Surrogate-model predictions

| compound | method | remark | work of separation [J/m²] |
|---|---|---|---|
| film of Pb (100) on cubic SrZrO3 (110) | estimated r²SCAN+rVV10 | this method failed a lab check: work of separation | 0.51 |
| film of Zn (0001) on Nb4O5 (201) | estimated r²SCAN+rVV10 | - | 1.32 |
| Fm-3m ThN(110) on P-31m BaSb2O6(10-12) | estimated r²SCAN+rVV10 | this method failed a lab check: work of separation | 3.16 |
| Pnma PdSi(111) on C2/c LuNbO4(010) | estimated r²SCAN+rVV10 | this method failed a lab check: work of separation | 0.82 |
| film of NbP (001) on VRh3 (100) | estimated r²SCAN+rVV10 | - | 4.7 |
| P-3m1 Sc2C(01-11) on Im-3m K(111) | estimated r²SCAN+rVV10 | - | 0.55 |
| film of LaRh2 (100) on ZnGa2Se4 (100) | estimated r²SCAN+rVV10 | this method failed a lab check: work of separation | 2 |
| film of Nb5Se4 (110) on Li (100) | estimated r²SCAN+rVV10 | - | 1.29 |